Surrogate-model predictions

At the ML-r2SCAN+rVV10 level, PtCoO2(0001) (R-3m)/SeO2(100) (P42/mbc) (remark: this method failed a lab check: work of separation) shows an ideal work of separation of 2.48 J/m2.

At the ML-r2SCAN+rVV10 level, Mo3Al2C(110) (P4132)/Cr(110) (Im-3m) shows an ideal work of separation of 3.67 J/m2.

According to ML-r2SCAN+rVV10, FePt(101) (P4/mmm)/Sr3Ti2O7(001) (I4/mmm) (remark: this method failed a lab check: work of separation) has an ideal work of separation of 0.79 J/m2.

At the ML-r2SCAN+rVV10 level, TbZn(110) (Pm-3m)/TaSe3(10-2) (P21/m) shows an ideal work of separation of 1.86 J/m2.

At the ML-r2SCAN+rVV10 level, Zr5Al3C(10-10) (P63/mcm)/Pt3Si(10-1) (C2/m) shows an ideal work of separation of 4.38 J/m2.

At the ML-r2SCAN+rVV10 level, GdNbO4(010) (C2/c)/Nd2O3(01-11) (P-3m1) shows an ideal work of separation of 1.34 J/m2.

At the ML-r2SCAN+rVV10 level, Fm-3m BaO(100) on F-43m LuNiSb(100) shows an ideal work of separation of 1.19 J/m2.

According to ML-r2SCAN+rVV10, NbN(10-10) (P-6m2)/In(001) (I4/mmm) has an ideal work of separation of 1.33 J/m2.

According to ML-r2SCAN+rVV10, Bi(0001) on TiO2-ended cubic perovskite-structured SrTiO3(001) (remark: this method failed a lab check: a work of adhesion's change between two substrates) has an ideal work of separation of 0.41 J/m2.

According to ML-r2SCAN+rVV10, Ti5Al2C3(0001) (R-3m)/BaZrN2(001) (P4/nmm) (remark: this method failed a lab check: work of separation) has an ideal work of separation of 0.94 J/m2.

At the ML-r2SCAN+rVV10 level, R-3m KPrO2(10-14) on I-43d Sc4C3(110) shows an ideal work of separation of 1.27 J/m2.

According to ML-r2SCAN+rVV10, F-43m NbRuSb(110) on Pm-3m TlBr(110) has an ideal work of separation of 1.06 J/m2.

At the ML-r2SCAN+rVV10 level, Ru(0001) (P63/mmc)/FeAl6(001) (Cmcm) shows an ideal work of separation of 4.6 J/m2.

According to ML-r2SCAN+rVV10, AgInSe2(101) (I-42d)/YNiSb(110) (F-43m) has an ideal work of separation of 1.43 J/m2.

At the ML-r2SCAN+rVV10 level, Pd2Si(10-10) (P-62m)/CuInO2(11-20) (R-3m) (remark: this method failed a lab check: work of separation) shows an ideal work of separation of 1.61 J/m2.

At the ML-r2SCAN+rVV10 level, Rb2PtCl6(111) (Fm-3m)/BaMg2P2(0001) (P-3m1) shows an ideal work of separation of 0.52 J/m2.

According to ML-r2SCAN+rVV10, W(110) on C40-structured NbSi2(0001) (remark: this method has passed no lab check, and failed one on pairs that react) has an ideal work of separation of 4.94 J/m2.

At the ML-r2SCAN+rVV10 level, Ni2Si(100) (Pnma)/LuIr2(110) (Fd-3m) shows an ideal work of separation of 4.57 J/m2.

According to ML-r2SCAN+rVV10, PdF4(100) (Fdd2)/RbF(100) (Fm-3m) has an ideal work of separation of 0.57 J/m2.

According to ML-r2SCAN+rVV10, YbIn(110) (Pm-3m)/SrS(100) (Fm-3m) (remark: this method failed a lab check: work of separation) has an ideal work of separation of 0.79 J/m2.

At the ML-r2SCAN+rVV10 level, PtGe2(110) (Pnnm)/PbS(100) (Fm-3m) (remark: this method failed a lab check: work of separation) shows an ideal work of separation of 0.59 J/m2.

According to ML-r2SCAN+rVV10, PaIr3(100) (Pm-3m)/HoRh(100) (Pm-3m) has an ideal work of separation of 4.81 J/m2.

At the ML-r2SCAN+rVV10 level, Sr(001) on TaN(11−20) (ε-TaN type) (remark: this method has passed no lab check, and failed one on pairs that react) shows an ideal work of separation of 1.9 J/m2.

According to ML-r2SCAN+rVV10, ZnAs2(100) (P21/c)/ZnS(110) (F-43m) has an ideal work of separation of 0.33 J/m2.

According to ML-r2SCAN+rVV10, Hf2Te(100) (C2/m)/AgGaSe2(101) (I-42d) (remark: this method failed a lab check: work of separation) has an ideal work of separation of 1.26 J/m2.

At the ML-r2SCAN+rVV10 level, NiSb2(010) (Pnnm)/NaLuS2(10-14) (R-3m) (remark: this method failed a lab check: work of separation) shows an ideal work of separation of 0.43 J/m2.

At the ML-r2SCAN+rVV10 level, Ni2Si(001) (Pnma)/CsAuCl3(001) (I4/mmm) (remark: this method failed a lab check: work of separation) shows an ideal work of separation of 0.48 J/m2.

At the ML-r2SCAN+rVV10 level, Ta2O5(100) (C2/c)/Ag2SO4(001) (Fddd) shows an ideal work of separation of 1.26 J/m2.

At the ML-r2SCAN+rVV10 level, W2C(010) (Pbcn)/Nb2GaC(0001) (P63/mmc) shows an ideal work of separation of 5.37 J/m2.

According to ML-r2SCAN+rVV10, TiN(001) on SnO2-ended cubic perovskite-structured BaSnO3(001) (remark: this method failed a lab check: a work of adhesion's change between two substrates) has an ideal work of separation of 2.12 J/m2.

According to ML-r2SCAN+rVV10, YScO3(100) (Pnma)/CaTiO3(100) (Pnma) has an ideal work of separation of 2.99 J/m2.

At the ML-r2SCAN+rVV10 level, MgB2(10-10) (P6/mmm)/Mg2Si(110) (Fm-3m) (remark: this method failed a lab check: work of separation) shows an ideal work of separation of 2.66 J/m2.